Approximate values from a learned model for materials that may not exist:

Fm-3m strontium oxide (100) on a R-3m NaInS2(10-14) substrate, coincidence cell 3 by ML-r2SCAN+rVV10 with HSE06 band edges => valence band offset Ev(SrO) − Ev(NaInS2) -0.5 eV